ML-DFT-r2SCAN predicts that Ni27AlSi26 (Pm-3m) has a plasma frequency ωp of 4.08 eV. ML-DFT-r2SCAN predicts that Ag5Sn2 (P-1) has a plasma frequency ωp of 6.17 eV. ML-r2SCAN+rVV10 gives Ba4Bi2Ir3O13 (C2/c) a plasma frequency ωp of 0.81 eV. ML-DFT-r2SCAN predicts that Ba6Pt (Pnma) has a plasma frequency ωp of 1.24 eV.